Typical value at room temperature, ML-estimated static relative permittivity of Mo4Ca3Cs2O16: 7.5
Fe2Tl3Er3F16? ML-estimated volume per atom is 15.88 Å³ per atom.
Cr2Cs3AsS11 possesses an ML-estimated band gap energy of 1.49 electronvolts.
-- ML-estimated Debye temperature of Ba0.8415Eu0.0085Rh4As12 is 328 kelvin
In contrast, IrBaS3 has an ML-estimated band gap of 1.0 eV.
One useful number: ErAgTe2 has an ML-estimated band gap energy of 1.32 eV.
Importantly, the ML-estimated lattice constant a of thiospinel Co2S4Zn is 7.76 ångströms.
% Ga10Au3Ce16 (space group P-62m): ML-estimated c-axis lattice constant = 6.02 Å